| crystal | symmetry | case | functional | result |
|---|---|---|---|---|
| monoclinic BaSr2Cd2P5 | C2/m | - | ML-r2SCAN | lattice contribution to the thermal conductivity at 300 K (directional average, single isotope per element, r2SCAN + BTE) 2.34 W m⁻¹ K⁻¹ |
| cubic RbMgVO4 | F-43m | - | ML-r2SCAN | lattice contribution to the thermal conductivity at 300 K (directional average, single isotope per element, r2SCAN + BTE) 1.69 W m⁻¹ K⁻¹ |
| Al2CS | P-4m2 | at 300 K | ML-r2SCAN | κL (isotopically pure) 89 W m⁻¹ K⁻¹ |
| ZnRu2O5 | Cc | temperature: 300 | ML-r2SCAN | lattice contribution to the thermal conductivity at 300 K (directional average, single isotope per element, r2SCAN + BTE) 8.6 W m⁻¹ K⁻¹ |
| rhombohedral Sr2Hf7O16 | R-3 | 300 K | ML-r2SCAN | κL (isotopically pure) 6.0 W m⁻¹ K⁻¹ |
| MgAl2GeP4 | I-4 | at 300 K | ML-r2SCAN | κL (isotopically pure) 33 W m⁻¹ K⁻¹ |
| rhombohedral arsenic telluride | R3c | 300 K | ML-r2SCAN+rVV10 | κL (isotopically pure) 1.11 W m⁻¹ K⁻¹ |
| cubic Mg3Si3Ge6WN16 | I-43m | 300 K | ML-r2SCAN | κL (isotopically pure) 36 W m⁻¹ K⁻¹ |
| triclinic Mg2Ti6GaBi3Pd6 | P1 | - | ML-r2SCAN | lattice contribution to the thermal conductivity at 300 K (directional average, single isotope per element, r2SCAN + BTE) 4.2 W m⁻¹ K⁻¹ |
| GeCoFeF6 | P42nm | at 300 K | ML-r2SCAN+U | κL (isotopically pure) 2.62 W m⁻¹ K⁻¹ |
| Al2Si3Ge | R-3 | at 300 K | ML-r2SCAN | κL (isotopically pure) 29.0 W m⁻¹ K⁻¹ |
| GeSi4Se6 | F-43m | at 300 K | ML-r2SCAN | κL (isotopically pure) 2.23 W m⁻¹ K⁻¹ |